orthorhombic CS2Sc4 (Pmc21, orthorhombic) / ML-r2SCAN+rVV10 / predicted energy band gap 0.00 eV
glassy Ca0.67Zr0.2Ti0.13 / ML-r²SCAN (remark: a learned potential made the glass; the modulus is about 15% above a fully relaxed glass's) / Young's modulus 22.0 GPa
NiBeTe2 (P-4m2) / ML-HSEsol (remark: without LO-TO splitting) / highest-frequency Γ mode without LO–TO splitting 490 1/cm
cubic Ag5Ca (F-43m, cubic) / ML-r²SCAN / unscreened plasma frequency 5.29 eV